Estimated by a model fitted to DFT

Task: estimate the ML-DFT-HSE06 result for a Ge substitutional on Al paired with interstitial K in wurtzite AlN (space group P6_3mc, no. 186) (remark: shallow levels aren't counted).
Answer: (+2/0) charge transition level above the VBM 3.93 eV

Task: estimate the ML-predicted DFT-r2SCAN result for Au migration by the interstitial mechanism in ZrO2 (space group P42/nmc) (tetragonal, charge -1).
Answer: migration barrier 1.35 eV

Task: estimate the ML-DFT-HSE06 result for a Zr substitutional on Ga paired with interstitial H in CuAu-I ordered In0.5Ga0.5As (space group P-4m2, no. 115) (compositionally ordered alloy).
Answer: E_bind (> 0 is attractive) for (Zr_Ga-H_i)^0 formed from Zr_Ga^+1 + H_i^+1 + 2 e⁻ 0.13 eV

Q: What does ML-estimated DFT-HSE06 give for a Be substitutional on Ti paired with a Hf substitutional on Ti in anatase O2Ti (space group I4_1/amd, no. 141) (remark: shallow levels aren't counted)?
A: The (+1/0) charge transition level above the VBM is 0.8 eV.